A fitted model's guesses (not first-principles results)

ML-r²SCAN+rVV10 with HSE06 band edges run on trigonal Hf2N2S(0001) covered by rhombohedral SrSn2As2(0001) (remark: this method failed a lab check) finished: Schottky barrier Φn = -0.1 eV
ML-r²SCAN+rVV10 with HSE06 band edges run on chalcopyrite MgGeP2(110) covered by cubic RhSi(100) (remark: this method failed a lab check) finished: Schottky barrier Φn = 1.1 eV
ML-r²SCAN+rVV10 with HSE06 band edges run on rhombohedral AgInO2(01-12) covered by tetragonal Pt3Ge(101) (remark: this method failed a lab check) finished: Schottky barrier Φn = 0.2 eV
ML-r²SCAN+rVV10 with HSE06 band edges run on cubic BP(100) covered by hexagonal NiAs(10-10) (remark: this method failed a lab check) finished: Schottky barrier Φn = 1.3 eV